We used a machine-learned model to estimate what the named method would give for every value below; these are not calculations or measurements. Some random noise has been added.

System: the Ba–Li complex (Ba_Si–Liᵢ) in diamond cubic Si; functional: ML-predicted HSE06; binding energy (positive if they attract) (between neutral defects): 1.8 eV.
ML-predicted HSE06 | the Ag_Ge–Ta_Ge center in zinc-blende Si0.5Ge0.5 (an ordered alloy) | pairing energy for neutral defects (> 0 is attractive) | about 1.5 eV
What does ML-predicted HSE06 give for the binding energy E_b for neutral pair from neutral constituents (positive = bound) of a bismuth–fluorine defect pair (Bi_Si–F_Si) in zinc-blende SiGe (chemically ordered alloy)? about 0.85 eV.
According to ML-predicted HSE06, the binding energy (positive if they attract) (between neutral defects) for a B atom occupying a Si lattice site adjacent to a Hf atom occupying a Ge lattice site (B_Si–Hf_Ge) in zincblende SiGe (an ordered alloy) equals 0.97 eV.
According to ML-predicted HSE06, the complex binding energy (neutral pair from neutral constituents, isolated defects minus complex) for F on Si's site next to vanadium on Si's site in diamond cubic Si (Fd-3m) equals about 2.6 eV.
At the ML-predicted HSE06 level, the pair binding energy (neutral pair from neutral constituents, positive if bound) for a Se substitutional on Si complexed with Hf in an interstitial position in zincblende Si0.5Ge0.5 (ordered alloy) is 1.7 eV.
Method: ML-predicted HSE06; property: binding energy of the complex (positive means attraction) for neutral defects; structure: the carbon–bismuth complex (Cᵢ–Bi_{Si}) in zinc-blende Si₀.₅Ge₀.₅ (alloy in an ordered configuration); value: 0.80 eV.
The predicted binding energy of the added interstitial for a cluster of one C substituted next to a vacancy in Ge (germanium) with interstitial ruthenium attached (remark: all defects neutral), using ML-predicted HSE06, is 4.78 eV.
The binding energy (positive if they attract) (between neutral defects) for a defect pair of an interstitial Sc atom and Au at the Si position in zinc-blende SiGe (modeled as an ordered alloy), according to ML-predicted HSE06, is about 1.9 eV.
With exchange and correlation described by ML-predicted HSE06, the binding energy (positive if they attract) (between neutral defects) for a Ni interstitial paired with substitutional Cu (Ni_{i}–Cu_{Ge}) in α-Ge is about 1.6 eV.
We report the ML-predicted HSE06 binding energy E<sub>b</sub> (isolated defects minus complex) for neutral pair from neutral constituents for Cu on Si's site next to interstitial H in diamond cubic Si (Fd-3m) as 1.49 eV.
We consider vanadium at an interstitial site bound to a vacant site bordered by three Bi in substitutional positions in Si-I (remark: all defects neutral), for which the ML-predicted HSE06 interstitial trapping energy is 1.5 eV.
